These calculated values have been blurred a little, so none is exact.

Property: hole barrier from the first layer into the second; system: the InxGa1−xP (x = 0.5625)/InxGa1−xP (x = 0.3125) interface, coherently strained to (001)-oriented GaAs; approximate HSE06 + spin-orbit coupling value: about 0.18 eV.
Here the hole barrier from the first layer into the second for the CdxMg1−xS (x = 0.25)/ZnxMg1−xSe (x = 0.875) interface, coherently strained to (001)-oriented GaAs is given by approximate HSE06 + spin-orbit coupling as about -1.1 eV.
In approximate HSE06 + spin-orbit coupling, the hole barrier from the first layer into the second associated with the Zn0.3125Cd0.6875S0.25Se0.5625Te0.1875/GaP1−xSbx (x = 0.875) interface, coherently strained to (110)-oriented In0.9375Al0.0625As is about -1.20 eV.
Approximate HSE06 + spin-orbit coupling | the CdSe1−xTex (x = 0.875)/CdTe interface, coherently strained to (001)-oriented CdTe | hole barrier from the first layer into the second | -0.16 eV
The hole barrier from the first layer into the second obtained with approximate HSE06 + spin-orbit coupling for the In0.6875Ga0.3125As0.6875Sb0.3125/GaSb interface, coherently strained to (001)-oriented GaSb is about -0.3 eV.
According to approximate HSE06 + spin-orbit coupling, the hole barrier from the first layer into the second for In0.0625Ga0.9375Sb/AlAs0.1875Sb0.8125 on GaSb(001) equals about 0.54 eV.
If approximate HSE06 + spin-orbit coupling is used for the CdS1−xSex (x = 0.625)/AlSb interface, coherently strained to (110)-oriented InAs, the resulting hole barrier from the first layer into the second is about -1.4 eV.
Evaluating the hole barrier from the first layer into the second for the Ge/Hg0.0625Zn0.75Mg0.1875Se interface, coherently strained to (110)-oriented Ge with approximate HSE06 + spin-orbit coupling gives about 1.79 eV.
The approximate HSE06 + spin-orbit coupling hole barrier from the first layer into the second for Al0.375Ga0.625Sb/MgS0.1875Se0.3125Te0.5 on Al0.375Ga0.625Sb(110) is about 1.85 eV.
Our approximate HSE06 + spin-orbit coupling estimate of the hole barrier from the first layer into the second for AlAs0.1875P0.8125/Al0.625Ga0.375P on AlAs0.5625P0.4375(001) is about -0.08 eV.
When Al0.6875Ga0.3125As0.1875Sb0.8125/In0.8125Ga0.1875As on GaSb(001) is treated with approximate HSE06 + spin-orbit coupling, the hole barrier from the first layer into the second is about 0.5 eV.
The approximate HSE06 + spin-orbit coupling functional places the hole barrier from the first layer into the second for MgS0.875Se0.125/ZnSe on ZnSe(001) at -1.44 eV.
Q: What is the approximate HSE06 + spin-orbit coupling hole barrier from the first layer into the second for the Cd0.0625Mg0.9375S0.1875Se0.8125/HgxCd1−xS (x = 0.5) interface, coherently strained to (001)-oriented InP? A: -0.64 eV.
Going by approximate HSE06 + spin-orbit coupling, the hole barrier from the first layer into the second for Al0.5Ga0.5Sb/In0.875Al0.125As0.9375Sb0.0625 on InAs(001) should be about 0.41 eV.
According to approximate HSE06 + spin-orbit coupling, the hole barrier from the first layer into the second for Al0.5Ga0.5As0.625Sb0.375/GaAs0.4375Sb0.5625 on InP(001) equals -0.42 eV.
The hole barrier from the first layer into the second obtained with approximate HSE06 + spin-orbit coupling for the In0.9375Al0.0625As0.9375Sb0.0625/GaSb interface, coherently strained to (001)-oriented GaSb is -0.3 eV.
